# Predictions of a model fitted to DFT for possibly hypothetical materials

Formula & Symmetry & Method & Formation energy [eV atom⁻¹] \\
\hline
Gd₅Ni₂Sb & I4/mcm, no. 140 & ML-r2SCAN+rVV10 & -0.5 \\
Na11CdF8 & Pm-3n & ML-r2SCAN & -2.2 \\